Task: estimate the ML-r2SCAN on a learned potential's paths result for V(Al) migration in tantalum trialuminide [I4/mmm, tetragonal] (path: the easiest).
Answer: migration barrier 1.2 eV

Q: What does ML-r2SCAN on a learned potential's paths give for V(Ti) migration in InTi2N MAX phase (path: the easiest)?
A: The migration barrier is 2.9 eV.

Task: estimate the ML-r2SCAN on a learned potential's paths result for V(Ti) migration in YTi3 [P63/mmc, hexagonal] (path: the easiest).
Answer: migration barrier 0.7 eV

Task: estimate the ML-r2SCAN on a learned potential's paths result for V(Ag) migration in Ag2Pr2CaSrS [Pmmm, orthorhombic] (path: the easiest).
Answer: migration barrier 0.8 eV

Task: estimate the ML-HSE06 on a learned potential's paths result for Ca diffusing interstitially in Y2CaB10O19 [C2, monoclinic] (ion charge: 2, path: the easiest).
Answer: migration barrier 1.9 eV

Task: estimate the ML-HSE06 on a learned potential's paths result for V(Ag) migration in RuAg2ONI5 [Pnma, orthorhombic] (ion charge: 1, path: the easiest).
Answer: migration barrier 0.4 eV

Q: What does ML-r2SCAN on a learned potential's paths give for V(K) migration in UK2SO3 [Cc, monoclinic] (ion charge: 1, path: the easiest)?
A: The migration barrier is 0.5 eV.

Q: What does ML-HSE06 on a learned potential's paths give for V(N) migration in ZrCdN2 [P3m1, trigonal] (ion charge: -3, path: the easiest)?
A: The migration barrier is 1.4 eV.

Q: What does ML-r2SCAN on a learned potential's paths give for V(O) migration in NiLi5O4 [Pmmn, orthorhombic] (ion charge: -2, path: the easiest)?
A: The migration barrier is 1.2 eV.

Task: estimate the ML-HSE06 on a learned potential's paths result for Se migration by the vacancy mechanism in GaSiSe [R3m] (charge: -2, path: the easiest).
Answer: migration barrier 1.4 eV

Q: What does ML-r2SCAN on a learned potential's paths give for Ge migration by the interstitial mechanism in PtGe2 [Pnnm] (path: the easiest)?
A: The migration barrier is 0.3 eV.

Q: What does ML-r2SCAN on a learned potential's paths give for Cl diffusing interstitially in NiCl [P-62m, hexagonal] (path: the easiest)?
A: The migration barrier is 0.6 eV.